ML-r²SCAN gives O7 Pt2 Tl2 (space group Fd-3m, no. 227) a bulk modulus of 203 GPa.
ML-r2SCAN+rVV10 predicts that KLaTeS (space group P212121) has a bulk modulus of 34.8 GPa.
ML-r²SCAN predicts that Nb1 Pd6 Zr1 (space group P4/mmm, no. 123) has a bulk modulus of 196 GPa.
ML-r²SCAN gives Ba1 Be3 C4 O12 (space group Cc, no. 9) a bulk modulus of 70 GPa.
ML-r²SCAN predicts that Cr3 Ga7 (space group C2/m, no. 12) has a bulk modulus of 81 GPa.
ML-r²SCAN predicts that Au1 Hf4 In1 (space group P4/mmm, no. 123) has a bulk modulus of 122 GPa.
ML-r²SCAN gives Ag5 Al4 Ga1 K6 Mg6 (space group I4/mmm, no. 139) a bulk modulus of 20.0 GPa.
ML-r2SCAN+rVV10 predicts that Bi1 Ga1 In1 Sb1 (space group Fm-3m, no. 225) has a bulk modulus of 50.8 GPa.
ML-r²SCAN predicts that Ag1 In10 S16 Zn1 (space group P-4m2, no. 115) has a bulk modulus of 69 GPa.
ML-r²SCAN predicts that Ba1 Cu1 F1 Se1 (space group P4/nmm, no. 129) has a bulk modulus of 59 GPa.
ML-r²SCAN predicts that Mn2 Ni1 Rh5 (space group Pbam, no. 55) has a bulk modulus of 211 GPa.
ML-r²SCAN predicts that K2Ga2Sb2O7 (space group P-3) has a bulk modulus of 41.8 GPa.
ML-r2SCAN+U predicts that Li2Ni3(P2O7)2 (space group P21/c) has a bulk modulus of 98 GPa.
ML-r²SCAN predicts that Ca4 Co1 Ge1 Ir1 Y4 (space group R3m, no. 160) has a bulk modulus of 38.1 GPa.
ML-r²SCAN predicts that Cu5 Mn1 Ni2 Pt6 Te1 (space group Cmc21, no. 36) has a bulk modulus of 184 GPa.
ML-r²SCAN predicts that Ru2Sb (space group P4/nmm) has a bulk modulus of 143 GPa.